Estimated by a model fitted to DFT

| Formula | Functional | Remark | Work of separation [J/m²] |
|---|---|---|---|
| Fd-3m PrMg2(110) on P42/nmc ZrO2(100) | ML-r2SCAN+rVV10 | this method failed a lab check: work of separation | 1.74 |
| BaH2(100) [Pnma] with a Sb2Se3(101) [Pnma] overlayer | ML-r2SCAN+rVV10 | - | 0.5 |